| Compound | Symmetry | System | Theory | Antisite pair formation energy (nearby sites) [eV] |
|---|---|---|---|---|
| MgMo4Ir5 | P4/mmm | Ir and Mg on each other's sites, charge: 0 | ML-DFT-r2SCAN | 0.9 |